# A fitted model's guesses for materials that may not exist

With ML-r2SCAN+rVV10, we obtain for amorphous Al52Sb33Ge10In5 oxide (remark: a learned potential made the glass) an energy of formation of -2.34 eV/atom. With ML-r2SCAN+rVV10, we obtain for amorphous Ta55Ti38Ge7 oxide (remark: a learned potential made the glass) an energy of formation of -3.03 eV/atom. Calculations on amorphous Ge₅₁Se₃₁Bi₁₈ with ML-r2SCAN+rVV10 (remark: a learned potential made the glass) yield an energy of formation of -0.04 eV/atom. With ML-r2SCAN+rVV10, we obtain for amorphous Si₀.₆₈Al₀.₁₉Ba₀.₁₃O₀.₈₃₃N₀.₆₂₈ (remark: a learned potential made the glass) an energy of formation of -2.21 eV/atom. Calculations on amorphous W82Al18 oxynitride with 28% N with ML-r2SCAN+rVV10 (remark: a learned potential made the glass) yield an energy of formation of -1.93 eV/atom. Calculations on amorphous 29Al₂O₃–23.7La₂O₃–47.3BaO (mol%) with ML-r2SCAN+rVV10 (remark: a learned potential made the glass) yield an energy of formation of -3.36 eV/atom. With ML-r2SCAN+rVV10, we obtain for amorphous Hf₀.₇₅Si₀.₂₅O₁.₅₃N₀.₃₁₃ (remark: a learned potential made the glass) an energy of formation of -3.16 eV/atom. With ML-r2SCAN+rVV10, we obtain for amorphous 30.7In₂O₃–43.1MgO–26.1SnO₂ (mol%) (remark: a learned potential made the glass) an energy of formation of -2.07 eV/atom. With ML-r2SCAN+rVV10, we obtain for amorphous 86.8HfO₂–5.8Al₂O₃–7.4TiO₂ (mol%) (remark: a learned potential made the glass) an energy of formation of -3.65 eV/atom. With ML-r2SCAN+rVV10, we obtain for amorphous ZrMgBiON (18.5 at.% Zr, 18.1 at.% Mg, 7.5 at.% Bi, 34.6 at.% O and 21.2 at.% N) (remark: a learned potential made the glass) an energy of formation of -2.29 eV/atom. Calculations on amorphous 59HfO₂–33GeO₂–8SiO₂ (mol%) with ML-r2SCAN+rVV10 (remark: a learned potential made the glass) yield an energy of formation of -2.98 eV/atom. Calculations on amorphous 43ZnO–42SnO₂–15MgO (mol%) with ML-r2SCAN+rVV10 (remark: a learned potential made the glass) yield an energy of formation of -1.84 eV/atom. With ML-r2SCAN+rVV10, we obtain for amorphous In73Sb20Mg7 oxide (remark: a learned potential made the glass) an energy of formation of -1.82 eV/atom. With ML-r2SCAN+rVV10, we obtain for amorphous 52Ta₂O₅–42.5SiO₂–5.5Al₂O₃ (mol%) (remark: a learned potential made the glass) an energy of formation of -3.01 eV/atom. Calculations on amorphous In₁₄Ga₂₆Ag₅₃S₇ with ML-r2SCAN+rVV10 (remark: a learned potential made the glass) yield an energy of formation of 0.00 eV/atom. Calculations on amorphous B76Al14Y10 oxide with ML-r2SCAN+rVV10 (remark: a learned potential made the glass) yield an energy of formation of -2.78 eV/atom. With ML-r2SCAN+rVV10, we obtain for amorphous Al54Si28B18 oxynitride with 25% N (remark: a learned potential made the glass) an energy of formation of -2.49 eV/atom. Calculations on amorphous Sb₁₈Te₅₉S₂₃ with ML-r2SCAN+rVV10 (remark: a learned potential made the glass) yield an energy of formation of 0.01 eV/atom. Calculations on amorphous Si₀.₇₃Zr₀.₁₇Ta₀.₁O₁.₁₅₆N₀.₅₉₆ with ML-r2SCAN+rVV10 (remark: a learned potential made the glass) yield an energy of formation of -2.34 eV/atom. With ML-r2SCAN+rVV10, we obtain for amorphous In55Zn24Si21 oxide (remark: a learned potential made the glass) an energy of formation of -2.03 eV/atom. Calculations on amorphous Zr59Bi41 oxide with ML-r2SCAN+rVV10 (remark: a learned potential made the glass) yield an energy of formation of -2.78 eV/atom. With ML-r2SCAN+rVV10, we obtain for amorphous 45SiO₂–41ZrO₂–14TiO₂ (mol%) (remark: a learned potential made the glass) an energy of formation of -3.27 eV/atom. With ML-r2SCAN+rVV10, we obtain for amorphous Ge₂₉Si₂₇In₁₂Te₃₂ (remark: a learned potential made the glass) an energy of formation of 0.05 eV/atom. With ML-r2SCAN+rVV10, we obtain for amorphous 64TiO₂–36SrO (mol%) (remark: a learned potential made the glass) an energy of formation of -3.38 eV/atom.